Machine-learning estimates, not calculations

When the Sc_C–Cr_C center in 4H-SiC is calculated with ML-estimated DFT-HSE06 (remark: shallow levels aren't counted), the (0/-) CTL above the VBM is 2.25 eV.